* monoclinic Ga4Ni2Ca3 (space group No. 12): ML-r²SCAN predicted band gap 0.0 eV
* monolayer h-BN on Fe(100): ML-r²SCAN+rVV10 with HSE06 band edges (remark: this method failed a lab check) electron barrier 1.8 eV
* glassy B16Fe15Ni65Si4: ML-r²SCAN (remark: a learned potential made the glass) formation energy -0.1 eV/atom
* monoclinic RuSc2MnTe6 (space group No. 7): ML-r²SCAN+rVV10 energy of formation -0.8 eV per atom
* TiNi2Ga on a Ga2AsP(001) substrate: ML-r²SCAN with HSE06 band edges (remark: this method failed a lab check) electron barrier 0.9 eV
* I4/mmm NbGa3(112) on Pnma TiSi(110): ML-r²SCAN+rVV10 (remark: this method failed a lab check) work of separation 2.5 J/m²
* MgNb28Zn22Ga15 (space group Pmmn): ML-r²SCAN bulk modulus 146 GPa
* amorphous Si67Zr33 oxynitride with 35% N: ML-r²SCAN+rVV10 (remark: a learned potential made the glass) density 3.6 g/cm³